SrBi2Ta2O9 (space group Cmc21), interstitial H by ML-HSE06 (remark: further charges may be stable) -> (+/0) donor level above the valence band 3.77 eV
SnGe3O8 (space group I4132), (110) surface by ML-r2SCAN -> surface energy σ 1.01 J m-2
amorphous Ti0.9Ac0.1O1.95 on GaN by ML-r²SCAN with hybrid band edges (remark: a learned potential made the glass; this method failed a lab check) -> conduction-band offset ΔE_c (barrier for electrons) 0.70 eV
Ta-doped Al at 500 K by ML-r2SCAN -> grain boundary segregation free energy -0.32 eV
W(110)/SnO2(100) interface by ML-r²SCAN+rVV10 (remark: this method failed a lab check) -> interfacial work of separation 3.65 J m-2
a-Te49Se42Ga9 by ML-r²SCAN+D3 (remark: a learned potential made the glass) -> estimated E_g excluding tail states 0.97 eV
(10-10)-oriented hexagonal Au3Ni2As3 surface (space group P63/mcm, hexagonal) by ML-RPBE -> C adsorption energy (RPBE) 3.77 eV
orthorhombic Ba2SnGe3Mo6 (space group Pmmn, orthorhombic) by ML-r2SCAN -> B_0 71 GPa